A fitted model's guesses for materials that may not exist (not first-principles results).

ML-DFT-r2SCAN run on Ba2CuNi3 (Fmmm) finished: width of hyperbolic range = 0.00 eV
ML-DFT-r2SCAN run on CoPd2Ru9 (P4/mmm) finished: reflectance (550 nm) = 76 %